Estimates, from a fitted model

# ML-estimated volume per atom [Å³]
SrThO3 16.70
Ac₄BiCl₁₅ 29.1
Ca₂UTe₃O₁₁ 15.26
Gd₃Th₅Co₃ 26.4
AcAlVClO₅ 15.03
AgUGd₅O₁₁F (P2₁/c) 14.13
U₀.₉₈Te₀.₀₂BrO₂ 20.8
Li₄USi₃O₁₁ 11.70
URu2O2 13.41
Cs₂UNb₆N₁₅O₃ 15.17
Th₂SeN₂ 20.0
AuFeNa₆O₁₂U₂ 13.30
RbPuVO₆ 16.98
MgNp 25.1
Li2UW2O10 13.71
UH₂AgS₃F₃ (C2/c) 16.81
KUC₄O₁₁ (C2/c) 14.66
Pu₂Ga₂Ge₄Au₃ 19.56
ThMn4Cd3O12 11.42
U₃Ag₂W₂O₁₆ 14.54
U₁.₈₄Sc₀.₁₆Hg (I4/mcm) 24.0
PuIn₉Co₂ 21.8
Pu3Mg 26.0
NaNpSiO₅ 13.64
AgUTeS₇ 24.1
Th₂PdSn (F4̄3m) 26.5
Rb10Th3P10S36 27.8